# Values estimated by a neural network for possibly hypothetical materials (not simulated directly)

| Compound | Symmetry | Case | Functional | Remark | Result |
|---|---|---|---|---|---|
| SrAu2Ga2 | I4/mmm | - | ML-r2SCAN | - | elastic stiffness constant C33 105 GPa |
| CaYb3TePd4O | Cmmm | - | ML-r2SCAN | - | imaginary part of the interband dielectric function at 1.25 eV 14.2 |
| Cs2Rb6Sn3RuF24 | Fm-3m | - | ML-r2SCAN | - | valence band DOS mass 19.9 m_0 |
| Co5Be4Ge | P4/mmm | - | ML-r2SCAN | - | magnitude of the spin polarization at the Fermi level 0.3 % |
| La2RhZn7 | P-4m2 | - | ML-r2SCAN | - | minimum principal-axis bare plasma energy ħω_p,min 3.12 eV |
| zinc metaborate | C2/m | - | ML-r2SCAN | - | polaron mass for holes 6.0 m_0 |
| Zn5Al2Ag | I4/mmm | - | ML-r2SCAN | - | elastic stiffness constant C13 81 GPa |
| Sr2ZnNiO6 | R-3 | - | ML-r2SCAN+U | - | energy spacing of the two uppermost valence bands 0.006 eV |
| NaNb3O8 | P21/c | at 300 K | ML-r2SCAN | - | thermal diffusivity due to phonons 1.09 mm²/s |
| ZrScTiSbS4 | I4/mmm | - | ML-r2SCAN | - | imaginary part of the interband dielectric function at 0.5 eV 31.8 |
| Ca2SiIn8 | P4/mmm | - | ML-r2SCAN | - | elastic stiffness constant C11 68 GPa |
| lead diselenide | P-3m1 | - | ML-r2SCAN and r2SCAN+rVV10 | - | refractive index anisotropy (Δn) 0.588 |
| C14H16F6NiO4S2 | P-1 | - | ML-r2SCAN+rVV10 | - | valence band DOS mass 9.8 m_0 |
| Ba5As3H | P4mm | - | ML-r2SCAN+rVV10 | - | atomization energy per atom 3.73 eV atom⁻¹ |
| TlMnHF6 | P1 | - | ML-r2SCAN+U shifted to the HSE06 gap | - | double refraction for 589 nm light 0.112 |
| Y3GaSe6 | Cmc21 | - | ML-r2SCAN+rVV10 and r2SCAN | - | elastic stiffness constant C33 130 GPa |
| C6H8KN5O2 | C2/c | at a temperature of 300 K | ML-r2SCAN | - | median group velocity of heat-carrying phonons 2.07 km s⁻¹ |
| niobium trisulphide | P21/c | - | ML-r2SCAN+rVV10 | - | elastic stiffness constant C11 121 GPa |
| Bi30H28N2O4S4 | P-1 | - | ML-r2SCAN | - | non-SOC r2SCAN band gap 0.50 eV |
| CaCoB14 | Imma | - | ML-r2SCAN | - | density of states effective mass for electrons 1.08 m_0 |
| ZnIn5Ni8Ru3 | P-43m | - | ML-r2SCAN | - | imaginary part of the interband dielectric function at 1 eV 39.8 |
| Sr3Ca3In5Sn5 | C2/m | - | ML-r2SCAN | - | Debye characteristic temperature 206 K |
| Ca4RhIr2O10 | Cmc21 | - | ML-r2SCAN | probably metallic, and in good metals electrons carry most of the heat | minimum lattice thermal conductivity 1.33 W/mK |
| Cs4NbVBr4Cl8 | Pmc21 | - | ML-r2SCAN+rVV10 shifted to the HSE06 gap | - | n_∞ 1.81 |